Machine-learning estimates, not calculations

R-3m Ba3V2O8(01-12) on Pnma CaZrO3(100) was studied in estimated r²SCAN+rVV10, where its work of separation equals 1.2 J/m².

Within estimated r²SCAN+rVV10, CoGa (111) on an InI (010) substrate (remark: this method failed a lab check: work of separation) is found to have a work of separation of 1.6 J/m².

TiGa3 (001) on an Ir2P (100) substrate was studied in estimated r²SCAN+rVV10, where its work of separation equals 6.3 J/m².

tetragonal BaTiO3 (100) on a SnF4 (001) substrate was studied in estimated r²SCAN+rVV10, where its work of separation equals 0.7 J/m².

HfSiO4 (100) on an ErAuSn (110) substrate was studied in estimated r²SCAN+rVV10, where its work of separation equals 1.5 J/m².

Within estimated r²SCAN+rVV10, Ru (10-11) on a TaB2 (10-12) substrate is found to have a work of separation of 4.7 J/m².

Within estimated r²SCAN+rVV10, Fm-3m LaSb(100) on Fm-3m Rb2S(110) (remark: this method failed a lab check: work of separation) is found to have a work of separation of 0.5 J/m².

CoGa (110) on a TeO2 (110) substrate was studied in estimated r²SCAN+rVV10 (remark: this method failed a lab check: work of separation), where its work of separation equals 0.8 J/m².

Within estimated r²SCAN+rVV10, WN (10-10) on a ZnRh2O4 (110) substrate (remark: this method failed a lab check: work of separation) is found to have a work of separation of 2.1 J/m².

Within estimated r²SCAN+rVV10, Li (110) deposited on MgO (001) (remark: this method failed a lab check: a work of adhesion's change between two substrates) is found to have a work of separation of 0.8 J/m².

Y2BiO2 (001) on a LaRh (001) substrate was studied in estimated r²SCAN+rVV10, where its work of separation equals 2.2 J/m².

TiN (001) deposited on VN (110) was studied in estimated r²SCAN+rVV10 (remark: this method has passed no lab check, and failed one on pairs that react), where its work of separation equals 2.4 J/m².

Within estimated r²SCAN+rVV10, SrTl (111) on an YOF (0001) substrate (remark: this method failed a lab check: work of separation) is found to have a work of separation of 0.5 J/m².

LaH2 (110) on a tetragonal YSi2 (101) substrate was studied in estimated r²SCAN+rVV10, where its work of separation equals 1.5 J/m².

P-6m2 LiPd(0001) on P6/mmm ScB2(11-20) was studied in estimated r²SCAN+rVV10, where its work of separation equals 3.5 J/m².

LiTl (111) on a Pb2ZrTiO6 (110) [perovskite (100)] substrate was studied in estimated r²SCAN+rVV10 (remark: this method failed a lab check: work of separation), where its work of separation equals 1.5 J/m².